Estimates, from a fitted model

Each compound, then its ML-estimated band-gap energy [electron volts]
H3Bi2Br9: 2.8
Pnma K0.75Na0.25TaO3: 3.7
Cs2Cd6Ag17In3S20: 1.6
I4/mmm Sr2ZnBr2O2: 3.5
CeBe3P3: 0.44
NaLa2NbO6: 4.0
Ag3In2S2: 1.0
Lu5AlNi3Se12: 0.9
Sr4Zr3O10: 5.2
CaZn0.99Co0.01SO: 3.8
HgNaSbS3: 2.1
K3Zn(BO2)5: 4.2
Ba3Li6S14Sn4: 2.9
Gd2.2Sc1.8S6: 2.0
Mg3B2N4: 4.3
Be2Si0.85Ge0.15O4: 7.9
Cu2In2GeSe6: 1.3
Al0.046La0.184In0.02Ga0.75N: 3.1
Cs3Sb1.7Bi0.3Br9: 2.5
Ba2.55Mg0.45Te2O9: 3.8
CaLa1.99In0.01S4: 2.7
Ba0.3Zn0.7Se: 2.7
In0.16Ga0.84N: 2.7
Pd0.98Ge0.02Se: 0.44